Please note that all values here are machine-learned estimates of the indicated method's results, not actual calculations or measurements. Some random noise has been added.

The predicted binding energy (neutral pair relative to its separate neutral parts, positive if bound) for a defect pair in SiGe with Hf at a site normally held by Ge next to substitutional B on the Si site, using surrogate HSE06, is about 0.5 eV.
The table lists the surrogate HSE06 defect binding energy (pair and separate parts all uncharged, positive means bound) for a complex of substitutional Au on the Si site and an interstitial Pd atom at nearest-neighbour separation in SiGe, ordered as zinc blende (the real alloy is random) as about 1.28 eV.
For the pairwise binding energy of the nearest-neighbour configuration of Mn substituting for Ge and a single Mo interstitial in germanium (remark: all defects neutral), surrogate HSE06 yields 2.6 eV.
We report the surrogate HSE06 association energy (energy released on pairing, with all species neutral) for an interstitial Al atom adjacent to O occupying one Ge site in SiGe, ordered as zinc blende (the real alloy is random) as 3.59 eV.
With surrogate HSE06, the complex binding energy (sum of the two neutral formation energies minus that of the neutral pair) for Fe on the Ge sublattice adjacent to interstitial Ag in germanium is 1.4 eV.
Checked the surrogate HSE06 incremental binding energy (separate cluster and interstitial minus the combined complex, all neutral) for a vacancy decorated with two Al on adjacent substitutional sites in Ge (Fd-3m) after capturing an extra Ta atom between lattice sites and got about 2.1 eV.
We consider the Cr interstitial held at a vacant site bordered by three C in substitutional positions in germanium, for which the surrogate HSE06 trap binding energy (last interstitial only, all species neutral, positive if trapped) is about 4.3 eV.
Method: surrogate HSE06; property: pairing energy (isolated neutral defects minus neutral pair, positive if bound); structure: a single Sc atom replacing Si adjacent to a single Hf atom replacing Si in SiGe (F-43m); value: 0.13 eV.
The surrogate HSE06 result for the incremental binding energy (separate cluster and interstitial minus the combined complex, all neutral) of Cl at an interstitial site added to the Zn3V cluster in silicon is about 5.2 eV.
Entry for the complex formed when interstitial Ta joins a vacant site bordered by four Sb in substitutional positions in Ge (Fd-3m): surrogate HSE06 interstitial trapping energy (energy before capture minus energy after, neutral charge states throughout) = about 1.4 eV.
